Cs₂PbUS₄ (cesium lead uranium sulfide) (P2/m), N-for-S substitution (NS)
functional: ML-HSE06
remark: further charges may be stable
transition level above valence band (0/-1): 0.68 eV

Sc₃B₄S (R3̄m), neutral vacant Sc site (VSc), Sc-rich growth conditions
functional: ML-r2SCAN
defect formation energy: 4.17 eV

PdInTe (F-43m)
functional: ML-r2SCAN
plasma frequency: 5.00 eV

bcc nickel, single zinc impurity atom
functional: ML-r2SCAN
heat of solution from its element: -0.38 eV